Estimates for ideal, clean interfaces

film of Pt3Sn (111) on IrO2 (101) (rutile type)
functional: ML-r2SCAN+rVV10
remark: this method has passed no lab check, and failed one on pairs that react
interfacial work of separation: 2.2 J/m²

Pmmn Cu3Sn(001) on P42/mnm TiO2(100)
functional: ML-r2SCAN+rVV10
remark: this method failed a lab check: work of separation
interfacial work of separation: 0.43 J/m²

Pm-3m YZn(100) on P63/mmc MnAs(10-10)
functional: ML-r2SCAN+rVV10
interfacial work of separation: 2.53 J/m²

orthorhombic SrCO3 (101) on top of tetragonal LiOH (001)
functional: ML-r2SCAN+rVV10
interfacial work of separation: 0.44 J/m²

P63/mmc MoSe2(0001) on Cmc21 Mg2PN3(100)
functional: ML-r2SCAN+rVV10
interfacial work of separation: 0.45 J/m²

Pm-3m LuPd(110) on P63/mmc Zr(10-10)
functional: ML-r2SCAN+rVV10
interfacial work of separation: 2.79 J/m²

trigonal SiTe2 (01-11) on top of trigonal Sb2Te (0001)
functional: ML-r2SCAN+rVV10
interfacial work of separation: 0.25 J/m²

film of RuAl (110) on Sn-terminated CaSnO3 (010) (orthorhombic perovskite type)
functional: ML-r2SCAN+rVV10
remark: this method failed a lab check: a work of adhesion's change between two substrates
interfacial work of separation: 2.4 J/m²

monoclinic Ni3Sn4 (20-1) on top of hexagonal Cd (10-11)
functional: ML-r2SCAN+rVV10
interfacial work of separation: 1.75 J/m²

cubic GeTe (110) on top of rhombohedral Ba2BiSbO6 (11-20)
functional: ML-r2SCAN+rVV10
interfacial work of separation: 0.62 J/m²

tetragonal Nb3B2 (100) on top of tetragonal ScVO4 (100)
functional: ML-r2SCAN+rVV10
remark: this method failed a lab check: work of separation
interfacial work of separation: 2.53 J/m²

hexagonal NbAu2 (11-20) on top of hexagonal Mo2GaC (0001)
functional: ML-r2SCAN+rVV10
interfacial work of separation: 4.89 J/m²

fcc Au (110) on top of cubic ScNiSb (110)
functional: ML-r2SCAN+rVV10
remark: this method failed a lab check: work of separation
interfacial work of separation: 2.55 J/m²

film of Cu (001) on MgF2 (101) (rutile type)
functional: ML-r2SCAN+rVV10
remark: this method failed a lab check: a work of adhesion's change between two substrates
interfacial work of separation: 0.49 J/m²

Fm-3m HfN(100) on Pm-3m FeNi3(100)
functional: ML-r2SCAN+rVV10
interfacial work of separation: 3.35 J/m²

orthorhombic V6Si5 (010) on top of cubic ZrRu (110)
functional: ML-r2SCAN+rVV10
interfacial work of separation: 4.21 J/m²